Machine-learning estimates, not calculations

According to surrogate r2SCAN+rVV10, Ti(0001) on KMgF3(110) (cubic perovskite structure) (remark: this method failed a lab check: a work of adhesion's change between two substrates) has a reversible work per unit area to separate the interface into two free surfaces of 1.02 J/m².
According to surrogate r2SCAN+rVV10, I-42m Cu2CdSiTe4(110) on R-3c AlF3(11-20) has a work per unit area to separate the interface into two free surfaces of 0.24 J/m².
According to surrogate r2SCAN+rVV10, LiPd(10-11) (P-6m2) on top of Cu2SnTe3(121) (Imm2) has a work per unit area to separate the interface into two free surfaces of 1.97 J/m².
At the surrogate r2SCAN+rVV10 level, Pt2Si(112) (I4/mmm) on top of RuS2(100) (Pa-3) (remark: this method failed a lab check: work of separation) shows a work per unit area to separate the interface into two free surfaces of 1.71 J/m².
According to surrogate r2SCAN+rVV10, YH2(111) (Fm-3m) on top of BaSiO3(001) (P212121) (remark: this method failed a lab check: work of separation) has a work per unit area to separate the interface into two free surfaces of 0.54 J/m².
According to surrogate r2SCAN+rVV10, C2/c GdNbO4(010) on P21212 As2SO6(001) has a work per unit area to separate the interface into two free surfaces of 0.41 J/m².
At the surrogate r2SCAN+rVV10 level, ZrTe2(0001) (P-3m1) on top of PdGe(111) (Pnma) shows a work per unit area to separate the interface into two free surfaces of 0.95 J/m².
At the surrogate r2SCAN+rVV10 level, Cmcm Nb2B3(010) on Pnnm Zr2Se(100) shows a work per unit area to separate the interface into two free surfaces of 2.59 J/m².